According to ML-r²SCAN, Ni$_4$Pd$_2$Pt in Cmmm, no. 65 has a shear modulus G of 82 GPa. At the ML-r²SCAN level, Mn6Zn2Ge4Pd3Pt9 in P-6m2 shows a bulk modulus K of 166 GPa. At the ML-r²SCAN level, Pd2NiAl3 in P63/mmc shows an E$_{form}$ of -0.77 eV/atom. According to an ML model of the study of a defect (r2SCAN, against HSE06's band edges), $\mathrm{Li_{i}}$ in arsenopyrite-type IrN$_2$ (remark: further charges may be stable) has a ΔH$_f$ of the defect at E$_F$ = E$_{VBM}$ + E$_g$/2 in its most favorable growth limit of 2.96 eV. According to ML-r²SCAN, the Hf$_5$Sn$_3$/c-BN(001) metal-semiconductor junction has an interface energy of 2.83 J/m^2. At the ML-r2SCAN on a learned potential's paths level, Zn migration by the vacancy mechanism in ZnSiP2 in I-42d (charge: 2, path: the easiest) shows a diffusion barrier of 1.34 eV. According to ML-r2SCAN with HSE06 band edges, interstitial La in La2MoO6 in P212121 (remark: further charges may be stable) has a (+1/0) defect level above the top of the valence band of 3.36 eV. According to ML-r²SCAN, the (001) surface of Zn6Hf9N16 in C2/m has a surface energy σ of 1.18 J/m^2. At the ML-r²SCAN level, Mg6ZnCd3S10 in P21/m shows a mean κ$_{lat}$ at 300 K with no phonon–isotope scattering (r2SCAN phonon BTE) of 4.1 W/(m·K). At the ML-r2SCAN with HSE06's shift level, melt-quenched amorphous TiGeAs (atomic ratio Ti:Ge:As = 31:31:38) (remark: a learned potential made the glass; this method failed a lab check) shows a predicted optical band gap E$_g$ from the Tauc plot of 1.77 eV. According to ML-r2SCAN+rVV10 with HSE06 band edges, silver copper sulfide (010) [Cmcm]/gallium arsenide (110) [F-43m] has a valence band offset E$_v$(AgCuS) − E$_v$(GaAs) of -0.16 eV. At the ML-r²SCAN level, RhAsO$_4$ in I4$_1$/amd, no. 141 shows a mean κ$_{lat}$ at 300 K with no phonon–isotope scattering (r2SCAN phonon BTE) of 20.2 W/(m·K). At the ML-r2SCAN+rVV10 level, amorphous Si53Ta25Nb22 oxide (remark: a learned potential made the glass) shows a formation energy of -2.94 eV/atom. At the ML-r²SCAN level, LiTaOsSi in F-43m shows a hole effective mass of 0.56 m_0. According to ML-r2SCAN+U, CoAuBr$_5$ in C2/c, no. 15 has a conduction-band effective mass of 1.74 m_0. At the ML-HSE level, ZnCe$_2$CoS$_5$ in I4/mcm, no. 140 shows a predicted electronic band gap of 2.29 eV. According to ML-r2SCAN, quasi-harmonic to first order, ordered TiGe$_{0.125}$Si$_{0.875}$ in P-1, no. 2 has a mean linear thermal expansion coefficient at 300 K from r2SCAN of 8.3 10⁻⁶/K. At the ML-HSE06 + spin-orbit coupling level, the GaSb$_{0.25}$As$_{0.75}$/Ge$_{0.75}$Si$_{0.25}$ heterojunction on a (110) Ge substrate (remark: this method failed a lab check) shows a conduction band offset E$_c$(Si$_{0.25}$Ge$_{0.75}$) − E$_c$(GaAs$_{0.75}$Sb$_{0.25}$) of -0.07 eV. According to ML-r²SCAN, Bi$_3$As$_3$P$_4$O$_{22}$ in P-31c, no. 163 has a conduction-band effective mass of 1.03 m_0. According to ML-r²SCAN, Y2HfO5 in P-1 has a hole effective mass of 3.15 m_0. According to ML-HSE, Rh on Ga's site in La2Al7Ga7O24 in P1 (remark: further charges may be stable) has a (0/-1) defect level above the top of the valence band of 4.35 eV. According to ML-r2SCAN with hybrid band edges, the Mg$_2$Y$_2$Se$_5$/gallium nitride interface (remark: a learned potential made the glass; this method failed a lab check) has an electron barrier height of 1.00 eV. At the ML-r²SCAN level, Ba$_2$ZnMgSb$_2$F$_{14}$ in P-1, no. 2 shows an E$_{form}$ of -3.23 eV/atom. According to ML-r2SCAN+rVV10, RbUH$_2$Br$_8$ in P-1, no. 2 has a bulk modulus K of 10.4 GPa. At the ML-RPBE level, the (1-12) surface of Hf3Sc2SnO11 in P1 shows a RPBE adsorption energy of OH of 0.84 eV. According to ML-HSE, La3CoGaS7 in P1 has a clamped-ion dielectric permittivity ε(∞) of 6.06. At the ML-r²SCAN level, Y and C on each other's sites in Y2InAlC in P4/mmm (charge: 0) shows an energy cost of swapping two nearby atoms of 6.82 eV. At the ML-r²SCAN level, YRhNi$_2$ in Cmcm, no. 63 shows a room-temperature resistivity of 27.9 micro-ohm cm. According to ML-r²SCAN, a Zr$_2$S$_3$(0001) slab in P-31c, no. 163 has a workfunction of 3.50 eV. At the ML-HSE06 + spin-orbit coupling level, the AlSb$_{0.5}$As$_{0.5}$/magnesium sulfide heterojunction on a (110) InAs substrate (remark: this method failed a lab check) shows a conduction band offset E$_c$(MgS) − E$_c$(AlAs$_{0.5}$Sb$_{0.5}$) of -0.19 eV. According to ML-r2SCAN, from the Fermi surface, LaCoGe in P-62m, no. 189 has an average unscreened plasma frequency of 1.79 eV. According to ML-HSE, a LaAgNb$_2$O$_7$(100) slab in P4/mmm, no. 123 (from the bulk band edges) has an ionization potential (IP) of 6.43 eV.